Machine-learning estimates (not simulated directly)

ML-r²SCAN+rVV10 gives monoclinic Ba3Sc2Bi2Sb2 (barium scandium bismuth antimonide) (C2/m, No. 12) an E_f of -1.11 eV per atom.
ML-r2SCAN meta-GGA gives a-Si26.7Mg11.5O55.6N6.2 (remark: a learned potential made the glass) a zero-frequency dielectric constant of 6.16.
ML-HSE06 hybrid DFT gives a (131)-oriented surface of monoclinic Mg3Hf2TiN6 (magnesium hafnium titanium nitride) (C2/m, No. 12) (from the bulk band edges) a valence band maximum below the vacuum level of 4.68 eV.
ML-r²SCAN+rVV10 with HSE06 band edges gives TmSeF (001) [P4/nmm] contacted by tetragonal HfSiS (001) (remark: this method failed a lab check; 4f levels left out) a φBn of 0.14 eV.
ML-r²SCAN+rVV10 with HSE06 band edges gives a trigonal Rb2PtC2 (11-20)/trigonal Mg4Ta2O9 (0001) stack a VBO (Rb2PtC2 − Mg4Ta2O9) of 3.79 eV.
ML-r2SCAN meta-GGA predicts that a (110)-oriented orthorhombic intermetallic PrGa2Co3 surface (Cmmm, No. 65) has an E_vac − EF of 3.23 eV.
ML-r2SCAN meta-GGA gives monoclinic BeTeO3 (P21/c, No. 14) an E_f of -1.81 eV per atom.
ML-HSE06 hybrid DFT predicts that C8H20Cl4N2Pb (P21/c) has a predicted band gap of 3.91 eV.
ML-r2SCAN meta-GGA gives O in Ru at 900 K a ΔG_seg (bulk → GB) of -1.40 eV.
an ML model of a learned potential gives a-La-Sc-Si-O (cation ratio La:Sc:Si = 49:29:22) a ρ_mass of 4.95 g cm⁻³.
ML-r²SCAN with HSE06 band edges gives the ErSb/diamond (110) metal-semiconductor junction (remark: this method failed a lab check; 4f levels left out) a φBn of 4.19 eV.
ML-r2SCAN meta-GGA predicts that a (100)-oriented surface of monoclinic Li3InS3 (lithium indium sulfide) (P21/c, No. 14) (from the bulk band edges) has a valence band maximum below the vacuum level of 5.95 eV.